Bi4La3Li3S12 (No. 148) | ML-r²SCAN+rVV10 | direction-averaged phonon thermal conductivity of the isotopically pure crystal at 300 K from the Boltzmann transport equation with r2SCAN: 1.14 W m⁻¹ K⁻¹
BeNa2SiSe4 (No. 31) | ML-r²SCAN | formation energy from the elements: -0.92 eV per atom
Cr3Sc2O12 (No. 2), (01-1) surface plane | ML-r²SCAN+U | surface energy per unit area: 0.37 J/m2
glassy SiTeSeS (atomic ratio Si:Te:Se:S = 11:4:81:4) | ML-HSE06 (remark: a learned potential made the glass) | predicted electronic gap not counting tail states: 2.26 eV